Within ML-r2SCAN, cubic niobium monosulfide (No. 198) is found to have an interband imaginary permittivity ε″ at 0.75 eV of 38.4.

monoclinic IrPtGa₄ (No. 14) was studied in ML-r2SCAN, where its interband imaginary permittivity ε″ at 0.75 eV equals 35.7.